Estimated by a model fitted to DFT

Sr2NBr(10-14)/AlF3(11-20) by ML-estimated r²SCAN+rVV10 → interfacial work of separation 0.67 J/m^2
Te2SO7(010)/RbN3(001) by ML-estimated r²SCAN+rVV10 → interfacial work of separation 0.32 J/m^2
MnIr(112)/MnPd(101) by ML-estimated r²SCAN+rVV10 → interfacial work of separation 4.35 J/m^2
Fm-3m Co(111) on Immm CsS(010) by ML-estimated r²SCAN+rVV10 (remark: this method failed a lab check: work of separation) → interfacial work of separation 1.05 J/m^2
TiTc(100)/AgCl(100) by ML-estimated r²SCAN+rVV10 (remark: this method failed a lab check: work of separation) → interfacial work of separation 2.07 J/m^2
ScRh3(111)/Pd3Te2(010) by ML-estimated r²SCAN+rVV10 → interfacial work of separation 2.73 J/m^2
Nb(110) bonded to TaN(001) (rock salt type) by ML-estimated r²SCAN+rVV10 (remark: this method has passed no lab check, and failed one on pairs that react) → interfacial work of separation 3.28 J/m^2
I4/mmm TiAl3(101) on P63/mmc Hf(10-11) by ML-estimated r²SCAN+rVV10 → interfacial work of separation 3.49 J/m^2
BaAg5(0001)/rhombohedral Ga2O3(0001) by ML-estimated r²SCAN+rVV10 (remark: this method failed a lab check: work of separation) → interfacial work of separation 1.73 J/m^2
ThN(111)/CuMnAs(001) by ML-estimated r²SCAN+rVV10 → interfacial work of separation 3.15 J/m^2
Sr(111) bonded to rock salt-structured NaF(001) by ML-estimated r²SCAN+rVV10 (remark: this method failed a lab check: a work of adhesion's change between two substrates) → interfacial work of separation 0.27 J/m^2
Al(001) bonded to bixbyite-structured Y2O3(110) by ML-estimated r²SCAN+rVV10 (remark: this method failed a lab check: a work of adhesion's change between two substrates) → interfacial work of separation 1.27 J/m^2